Surrogate-model predictions for real and hypothetical materials:

With ML-r2SCAN+rVV10, we obtain for cubic Cs(111) on top of rhombohedral KSmS2(0001) an interface dipole of 1.8 eV.
Calculations on R-3m BaGeF6(10-10) on Pnma SrY2O4(001) with ML-r2SCAN+rVV10 yield an interface dipole of 0.3 eV.
Calculations on orthorhombic Ta3S2(010) on top of orthorhombic NdBO3(100) with ML-r2SCAN+rVV10 yield an interface dipole of 0.3 eV.
Calculations on hexagonal CdS(10-10) on top of orthorhombic YF3(101) with ML-r2SCAN+rVV10 yield an interface dipole of 0.2 eV.
Calculations on P-3m1 Sc2C(0001) on Pnma P2O5(100) with ML-r2SCAN+rVV10 yield an interface dipole of -0.7 eV.
With ML-r2SCAN+rVV10, we obtain for rhombohedral ScAlCO(01-12) on top of trigonal SiO2(10-10) an interface dipole of -2.5 eV.
With ML-r2SCAN+rVV10, we obtain for rhombohedral KHoS2(0001) on top of hexagonal MgTe(10-10) an interface dipole of -1.2 eV.
Calculations on tetragonal BiOF(001) on top of trigonal La2O2Se(0001), fit 3 with ML-r2SCAN+rVV10 yield an interface dipole of 0.2 eV.
With ML-r2SCAN+rVV10, we obtain for cubic MgO(100) on top of tetragonal Dy2O2Te(103) an interface dipole of -1.0 eV.
Calculations on cubic V(110) on top of tetragonal CuGaS2(110) with ML-r2SCAN+rVV10 yield an interface dipole of 0.5 eV.
Calculations on Pm-3m TmMg(110) on Fd-3m Ge(100) with ML-r2SCAN+rVV10 yield an interface dipole of -0.6 eV.
With ML-r2SCAN+rVV10, we obtain for orthorhombic BaTiO3(010) on top of orthorhombic SrTa2O6(001), fit 2 an interface dipole of -0.5 eV.